Formula	Space group	Method	Electron band mass [m₀]
MnS2C2N2	C2/m	ML-r2SCAN+rVV10	1.92
Cs3InO3	P21/c	ML-r2SCAN+rVV10	0.40
FrRb2LiCa2H4Br4	P-1	ML-r2SCAN meta-GGA	0.74
MnPb3I8	C222	ML-r2SCAN+U+rVV10	0.51